Output of a DFT surrogate for possibly hypothetical materials (not first-principles results):

- TiS$_2$/single-layer α-In$_2$Se$_3$ (tetrahedral In down) contact: ML-r²SCAN+rVV10 with HSE06 band edges (remark: this method failed a lab check) electron barrier 1.35 eV
- Ti$_4$Hf$_3$O (titanium hafnium oxide) in P1: ML-DFT-r2SCAN resistivity at 300 K 97 μΩ cm